Surrogate-model predictions

tetragonal AlInAs2(112) [zincblende (110)] with an orthorhombic FeAl6(001) overlayer
functional: ML-estimated r2SCAN+rVV10
remark: this method failed a lab check: work of separation
ideal work of separation: 1.22 J/m2

hexagonal Tb(0001) with a hexagonal Hf5Ge3(0001) overlayer
functional: ML-estimated r2SCAN+rVV10
ideal work of separation: 3.05 J/m2

cubic FeRh(110) with a Heusler Co2MnSn(110) overlayer
functional: ML-estimated r2SCAN+rVV10
ideal work of separation: 4.04 J/m2

monoclinic BaBiO3(10-1) with an orthorhombic Na2PtO2(011) overlayer
functional: ML-estimated r2SCAN+rVV10
ideal work of separation: 0.91 J/m2

hexagonal ScB2(10-11) with a cubic RuAl(110) overlayer
functional: ML-estimated r2SCAN+rVV10
ideal work of separation: 3.96 J/m2

L12 NbRh3(111) with a cubic LaCd(100) overlayer
functional: ML-estimated r2SCAN+rVV10
ideal work of separation: 3.48 J/m2

P213 PdGa(110) on F-43m ZnSe(110)
functional: ML-estimated r2SCAN+rVV10
remark: this method failed a lab check: work of separation
ideal work of separation: 0.94 J/m2

P4/nmm WO3(001) on R-3m Bi2Te3(0001)
functional: ML-estimated r2SCAN+rVV10
ideal work of separation: 0.23 J/m2

α-Ti3AlC2(0001) with a hexagonal TaSi2(0001) overlayer
functional: ML-estimated r2SCAN+rVV10
ideal work of separation: 4.78 J/m2

F-43m BN(111)B on R-3c Ga2O3(0001)
functional: ML-estimated r2SCAN+rVV10
ideal work of separation: 3.62 J/m2

hexagonal Hf(0001) with an orthorhombic ZrPtGe(100) overlayer
functional: ML-estimated r2SCAN+rVV10
ideal work of separation: 3.92 J/m2

orthorhombic ZrPtGe(001) with a monoclinic CuAl(10-1) overlayer
functional: ML-estimated r2SCAN+rVV10
ideal work of separation: 3.54 J/m2